* amorphous Ta58Bi35Al4Zn3 oxide: ML-r²SCAN+rVV10 (remark: a learned potential made the glass) average cation coordination number 5.63
* amorphous Y91Sr9 oxide: ML-r²SCAN+rVV10 (remark: a learned potential made the glass) average cation coordination number 5.94
* amorphous Zn79Ga9In7Sn5 oxide: ML-r²SCAN+rVV10 (remark: a learned potential made the glass) average cation coordination number 4.35
* amorphous Si71La21B8 oxynitride with 42% N: ML-r²SCAN+rVV10 (remark: a learned potential made the glass) average cation coordination number 4.50
* melt-quenched amorphous bismuth barium lanthanum oxide (Ba/(Bi+Ba+La) = 0.21, La/(Bi+Ba+La) = 0.11): ML-r²SCAN+rVV10 (remark: a learned potential made the glass) average cation coordination number 5.02
* amorphous Ti72Zr28 oxide: ML-r²SCAN+rVV10 (remark: a learned potential made the glass) average cation coordination number 5.97
* amorphous Bi57Pb43 oxide: ML-r²SCAN+rVV10 (remark: a learned potential made the glass) average cation coordination number 4.38
* melt-quenched amorphous silicon aluminum boron oxide (Al/(Si+Al+B) = 0.45, B/(Si+Al+B) = 0.09): ML-r²SCAN+rVV10 (remark: a learned potential made the glass) average cation coordination number 4.06